Approximate values from a learned model for known or invented materials.

ML-r²SCAN gives the (As₄SeS₂)(As₄S₃)₂ (001) surface (P1̄) an ionization potential of 5.9 eV.
ML-r²SCAN predicts that amorphous SiO₂/HfO₂ with a dipole layer of U oxide (10.9×10¹⁴ cations/cm²) (remark: a learned potential made the glass; this method failed a lab check; the HfO2 is largely crystalline) has a threshold shift of -0.26 V.
ML-r²SCAN+D3 predicts that melt-quenched amorphous Se-Ga-Si-Te (9 at.% Ga, 6 at.% Si and 6 at.% Te, balance Se) (remark: a learned potential made the glass) has a formation energy of -0.1 eV/atom.
ML-r²SCAN gives the (Al_Sc + Sc_Al) defect complex in ordered Sc₀.₁₂₅Al₀.₈₇₅N (Cm) (charge: 0) an energy to exchange two nearby atoms of -0.7 eV.